## CsIn(CO3)2 (P3m1)
ML-r²SCAN results
estimated band gap: 3.87 eV

## Ta₂Pd₂SnP (P-4m2, #115)
ML-r²SCAN+rVV10 results
estimated band gap: 0.00 eV

## NiAu₄S₃ (P1, #1)
ML-r²SCAN+rVV10 results
estimated band gap: 0.00 eV

## YMnPdPt (Pmmm, #47)
ML-r²SCAN results
estimated band gap: 0.00 eV